ML-r²SCAN predicts that hexagonal Zr2B9Mo (P-6m2) (remark: without LO-TO splitting) has a top zone-centre optical mode of 1012 1/cm.